# Properties predicted by machine learning for known or invented materials

formula	theory	unrelaxed W_sep [J/m²]
As (0001)/PtTe2 monolayer	ML-r2SCAN+rVV10	0.3
ZrTe2/ZrNCl monolayer	ML-r2SCAN+rVV10	0.2
Hf (0001)/GeSe monolayer	ML-r2SCAN+rVV10	4.5
Pd (111)/SnSe2 monolayer	ML-r2SCAN+rVV10	2.0
monolayer SnS on Rh(100)	ML-r2SCAN+rVV10	3.0
NiSi2 (111)/BiOI monolayer	ML-r2SCAN+rVV10	0.3
Ni (100)/PtS2 monolayer	ML-r2SCAN+rVV10	2.1
Sb (01-12)/BiOI monolayer	ML-r2SCAN+rVV10	0.3
Ru (11-20)/HfSe2 monolayer	ML-r2SCAN+rVV10	2.1
Al (110)/MoTe2 monolayer	ML-r2SCAN+rVV10	0.6
In (101)/h-BN monolayer	ML-r2SCAN+rVV10	0.3
Ir (111)/ZrS3 monolayer	ML-r2SCAN+rVV10	2.0
Ti3C2Cl2/InSe monolayer	ML-r2SCAN+rVV10	0.2
Al (100)/SnSe2 monolayer	ML-r2SCAN+rVV10	5.9
Zn (0001)/SnS monolayer	ML-r2SCAN+rVV10	0.5
Ir (110)/antimonene monolayer	ML-r2SCAN+rVV10	3.7
Mo (110)/α-In2Se3 monolayer (tetrahedral In down)	ML-r2SCAN+rVV10	5.2
Tl (10-10)/HfSe2 monolayer	ML-r2SCAN+rVV10	0.5
1T-TaSe2/PdSe2 monolayer	ML-r2SCAN+rVV10	0.3
Zr (0001)/antimonene monolayer	ML-r2SCAN+rVV10	2.4
Sn (100)/antimonene monolayer	ML-r2SCAN+rVV10	0.4
NiAl (110)/PtTe2 monolayer	ML-r2SCAN+rVV10	1.1
Nb2CS2/MoSe2 monolayer	ML-r2SCAN+rVV10	0.4
Cr (100)/Sb2Te3 monolayer	ML-r2SCAN+rVV10	4.5
CoSi2 (110)/WSSe monolayer (S side down)	ML-r2SCAN+rVV10	0.6
Zn (0001)/GaTe monolayer	ML-r2SCAN+rVV10	0.4
monolayer PdSe2 on Rh(111)	ML-r2SCAN+rVV10	2.7
Ti2CCl2/ZrS3 monolayer	ML-r2SCAN+rVV10	0.3
Pd (100)/GaS monolayer	ML-r2SCAN+rVV10	1.3
Cu3Au (111)/antimonene monolayer	ML-r2SCAN+rVV10	1.1
Cu (100)/antimonene monolayer	ML-r2SCAN+rVV10	1.2
monolayer ZrS2 on NiAl(110)	ML-r2SCAN+rVV10	0.9